Learned estimates of DFT results for known or invented materials (not calculations)

crystal	space group	system	functional	remark	result
MgNi$_{6}$In$_{8}$	R$\bar{3}$, #148	-	ML-DFT-r2SCAN	-	shear modulus 53 GPa
ZrPt$_{2}$Sn$_{3}$ (112) surface	P$\bar{4}$m2, #115	-	ML-DFT-r2SCAN	-	adsorption energy of O by r2SCAN -1.14 eV
crystalline Mo3YC4 on amorphous ZrO2 with 4.5 O/nm² between them	-	-	ML-DFT-r2SCAN	a learned potential made the glass; this method failed a lab check	effective work function 3.83 eV
Rb$_{2}$ZnHgPo$_{5}$Pt	P$\bar{6}$, #174	-	ML-DFT-r2SCAN	-	bulk modulus 22.2 GPa
Ni$_{60}$B$_{16}$W$_{14}$Pb$_{10}$ glass	-	-	ML-DFT-r2SCAN	a learned potential made the glass	formation energy 0.06 eV/atom
Ti$_{2}$Tl$_{3}$Bi$_{2}$Br$_{3}$O$_{19}$ (011) surface	P2$_{1}$/m, #11	-	ML-DFT-r2SCAN	-	ionization energy 6.48 eV
NdRaOTe	P4/nmm	-	ML-DFT-r2SCAN	-	energy of formation -2.34 eV/atom
Tl$_{2}$Ti$_{2}$O$_{5}$	C2/m, #12	-	ML-DFT-r2SCAN	-	electronic permittivity 5.34
KFe$_{2}$H$_{3}$P$_{2}$O$_{8}$F$_{2}$	C2/m, #12	-	ML-DFT-r2SCAN	-	mean electron mass 15.0 m_e
Sr4GeN4	C2/c	W on Ge's site	an ML model of the study of a defect (r²SCAN, against HSE06's band edges)	further charges may be stable	defect's formation energy in mid-gap, under the growth that favours it -0.21 eV
Ca$_{3}$HgGe$_{4}$O$_{12}$	P2$_{1}$/m, #11	-	ML-HSE06, on the structure from r²SCANh	-	electronic permittivity in HSE06 3.32
C$_{6}$H$_{14}$ClGdN$_{10}$O$_{7}$	P$\bar{1}$, #2	-	ML-r²SCAN+rVV10	-	bulk modulus 24.7 GPa